Surrogate-model predictions for real and hypothetical materials (not simulated directly)

## In₀.₆₈₇₅Al₀.₃₁₂₅As₀.₈₁₂₅P₀.₁₈₇₅–In₀.₄₃₇₅Al₀.₁₈₇₅Ga₀.₃₇₅As₀.₈₇₅P₀.₁₂₅ heterointerface, (001) orientation, at the in-plane lattice constant of InP
ML-HSE06 with spin–orbit coupling results
remark: this method failed a lab check
hole barrier from In₀.₆₈₇₅Al₀.₃₁₂₅As₀.₈₁₂₅P₀.₁₈₇₅ into In₀.₄₃₇₅Al₀.₁₈₇₅Ga₀.₃₇₅As₀.₈₇₅P₀.₁₂₅: -0.10 eV

## ZnS0.25Te0.75/Zn0.5625Mg0.4375Se0.8125Te0.1875 on CdSe0.6875Te0.3125(001)
ML-HSE06 with spin–orbit coupling results
remark: this method failed a lab check
hole barrier from ZnS₀.₂₅Te₀.₇₅ into Zn₀.₅₆₂₅Mg₀.₄₃₇₅Se₀.₈₁₂₅Te₀.₁₈₇₅: 0.63 eV